The following values are all machine-learning estimates of the named functional's results, rather than calculations or measurements. Some random noise has been added.

We report the ML-estimated r2SCAN+rVV10 work of separation (relaxed, with the impurity staying on whichever surface gives the lower energy) for niobium monoboride (111) coated with niobium(110), with a sheet density of 4.9e14 titanium atoms per cm² at the boundary (remark: this method has passed no lab check, and failed one on pairs that react) as 3.5 J/m^2.
[ML-estimated HSE06] The binding energy E_b for neutral defects (positive if bound) for H on Ge's site next to interstitial Ti in diamond-cubic Ge (Fd-3m) is 2.7 eV.
Note that the ML-estimated r²SCAN dopant segregation energy (best interface site relative to the semiconductor interior, negative if the interface is preferred) for one sulfur atom in place of a host Ge atom sitting between the iridium film and the germanium(100) surface (remark: an idealized interface) is about -2.7 eV.
Estimated E<sub>b</sub> (neutral pair from neutral constituents, positive means attraction) for the phosphorus–lithium complex (P<sub>Si</sub>–Li<sub>Si</sub>) in diamond cubic silicon (ML-estimated HSE06): 1.76 eV.
Within the ML-estimated HSE06 approximation, the binding energy (positive if they attract) (between neutral defects) for a complex of an Al substitutional on Ge and a Cr interstitial defect (Al_{Ge}–Cr_{i}) in zinc-blende Si0.5Ge0.5 (F-43m, an ordered alloy) takes the value about 1.6 eV.
[ML-estimated r2SCAN+rVV10] The interfacial work of separation (both surfaces relaxed, impurity retained by the one that binds it more strongly) for ruthenium aluminide (110) on rhenium diboride (11-20) with oxygen at a dose of 1.2e15 cm^-2 where the two meet (remark: this method has passed no lab check, and failed one on pairs that react) is 2.3 J/m^2.
Estimated E_bind for neutral pair from neutral constituents (energy cost of separating the pair) for a vacancy of O next to W on Hf's site in HfZrO4 (Pc, an ordered alloy) (ML-estimated HSE06): 1.9 eV.
This section concerns a complex of interstitial tungsten and silicon replacing tungsten (W_i–Si_W) in tungstenite (tungsten disulfide) (P63/mmc), whose pair binding energy (> 0 is attractive) for neutral pair from neutral constituents in ML-estimated HSE06 is about 2.4 eV.
For ruthenium diboride (110) covered first with a sheet density of 4.6e14 boron atoms per cm² and then with iridium(001) (remark: not checked against measurements), ML-estimated r²SCAN gives the relaxed film-substrate work of separation as 3.4 J/m^2.
Density functional theory with ML-estimated HSE06 puts the binding energy E_b (neutral pair from neutral constituents, isolated defects minus complex) for the aluminum-antimony pair (Al_Si–Sb_Ge) in zinc blende Si0.5Ge0.5 (F-43m, ordered alloy structure) at 1.70 eV.
Property: E_bind (neutral pair from neutral constituents, positive = bound); system: substitutional Ag on the Al site adjacent to substitutional Ba on the Al site in B3 AlAs; ML-estimated HSE06 value: 0.72 eV.
For the copper interstitial in the interfacial region of ZrIr₂/silicon(100) (remark: an idealized interface), the interfacial segregation energy at the ML-estimated r²SCAN level of theory is -1.27 eV.
We report the ML-estimated r²SCAN relaxed work of separation (cost per unit area of detaching the film, with the impurity on the more favourable face) for vanadium(110) in contact with pentatitanium trisilicide (10-10) across an interface containing fluorine at 0.17 monolayer coverage (remark: not checked against measurements) as 3.63 J/m^2.
In this work, the binding energy Eb for neutral pair from neutral constituents (energy cost of separating the pair) for Br on O's site next to Ti on In's site in bixbyite In2O3 (Ia-3) at the ML-estimated HSE06 level is 0.23 eV.
The entry for $\mathrm{Mn_{i}}$-$\mathrm{Pd_{i}}$ in diamond-cubic germanium (Fd-3m) records the ML-estimated HSE06 binding energy (neutral pair from neutral constituents, > 0 is attractive) as 1.1 eV.
For the neutral binding energy (referenced to the two isolated neutral defects, positive if pairing is favoured) for zinc occupying one Mo site in the first coordination shell of an empty Mo lattice site in 1L-MoS₂, the ML-estimated HSE06 value is 0.6 eV.
